Output of a DFT surrogate:

[ML-r2SCAN+rVV10] Se₆₁Si₂₃In₁₆ glass (remark: a learned potential made the glass): Young's modulus = 20.4 GPa
[ML-r2SCAN+rVV10] ZnO-Ga₂O₃-ZrO₂ glass (molar ratio 76.1:8.7:15.2) (remark: a learned potential made the glass): Young's modulus = 98 GPa
[ML-r2SCAN+rVV10] Al₀.₄₇B₀.₃₂Si₀.₁₃Mg₀.₀₈O₁.₃₉N₀.₀₉ glass (remark: a learned potential made the glass): Young's modulus = 99 GPa
[ML-r2SCAN+rVV10] amorphous Si56Co23Na21 oxide (remark: a learned potential made the glass): Young's modulus = 58 GPa
[ML-r2SCAN+rVV10] As₆₂Si₃₈ glass (remark: a learned potential made the glass): Young's modulus = 52.7 GPa
[ML-r2SCAN meta-GGA] non-crystalline Nb₆₉Al₁₆Zr₁₅ (remark: a learned potential made the glass; the modulus is about 15% above a fully relaxed glass's): Young's modulus = 109 GPa
[ML-r2SCAN+rVV10] TeO₂-Bi₂O₃-Ta₂O₅-Nb₂O₅ glass (molar ratio 55.1:21:11.6:12.3) (remark: a learned potential made the glass): Young's modulus = 54 GPa
[ML-r2SCAN+rVV10] Hf₀.₈₆Nb₀.₀₈Sc₀.₀₆O₀.₈N₀.₈ glass (remark: a learned potential made the glass): Young's modulus = 163 GPa
[ML-r2SCAN+rVV10] B₂O₃-SiO₂-GeO₂-P₂O₅ glass (molar ratio 27:42.1:26.3:4.6) (remark: a learned potential made the glass): Young's modulus = 41.9 GPa
[ML-r2SCAN+rVV10] SiO₂-Y₂O₃-Ga₂O₃ glass (molar ratio 89.5:6.1:4.4) (remark: a learned potential made the glass): Young's modulus = 68 GPa
[ML-r2SCAN+rVV10] amorphous Zn59Cr41 oxynitride with 39% N (remark: a learned potential made the glass): Young's modulus = 94 GPa
[ML-r2SCAN meta-GGA] Co₆₉H₃₁ glass (remark: a learned potential made the glass; the modulus is about 15% above a fully relaxed glass's): Young's modulus = 145 GPa
[ML-r2SCAN meta-GGA] non-crystalline Ca₆₉La₃₁ (remark: a learned potential made the glass; the modulus is about 15% above a fully relaxed glass's): Young's modulus = 19.2 GPa
[ML-r2SCAN meta-GGA] Ta₅₈N₃₈Co₄ glass (remark: a learned potential made the glass; the modulus is about 15% above a fully relaxed glass's): Young's modulus = 229 GPa
[ML-r2SCAN+rVV10] SnO₂-TiO₂-HfO₂-ZnO glass (molar ratio 62:28:8:2) (remark: a learned potential made the glass): Young's modulus = 128 GPa
[ML-r2SCAN+rVV10] Se₆₈Ge₂₆As₆ glass (remark: a learned potential made the glass): Young's modulus = 14.1 GPa
[ML-r2SCAN meta-GGA] amorphous Fe53B38Ge9 (remark: a learned potential made the glass; the modulus is about 15% above a fully relaxed glass's): Young's modulus = 195 GPa
[ML-r2SCAN+rVV10] La₀.₇₅Zr₀.₁₃Hf₀.₁₂O₁.₁₈N₀.₃ glass (remark: a learned potential made the glass): Young's modulus = 85 GPa
[ML-r2SCAN+rVV10] amorphous Zr82Mg11P7 oxide (remark: a learned potential made the glass): Young's modulus = 130 GPa
[ML-r2SCAN meta-GGA] amorphous Co56Ni24P14Ga6 (remark: a learned potential made the glass; the modulus is about 15% above a fully relaxed glass's): Young's modulus = 142 GPa
[ML-r2SCAN+rVV10] Se₅₆Sb₂₁Sn₁₈P₅ glass (remark: a learned potential made the glass): Young's modulus = 21.6 GPa
[ML-r2SCAN+rVV10] S₄₃Se₃₂Si₁₅Te₁₀ glass (remark: a learned potential made the glass): Young's modulus = 12.2 GPa
[ML-r2SCAN+rVV10] non-crystalline Ag₆₁Sn₃₉ (remark: a learned potential made the glass): Young's modulus = 49.6 GPa
[ML-r2SCAN meta-GGA] non-crystalline Co₆₉B₂₀W₁₁ (remark: a learned potential made the glass; the modulus is about 15% above a fully relaxed glass's): Young's modulus = 196 GPa